Properties predicted by machine learning for materials that may not exist

With ML-r2SCAN+U+rVV10, we obtain for Mn7SiO16 (#71) (remark: without LO-TO splitting) a top zone-centre optical mode of 809 1/cm.

With ML-r2SCAN, we obtain for Ag3Cu3Ga (R3) a formation energy per atom of 0.04 eV atom⁻¹.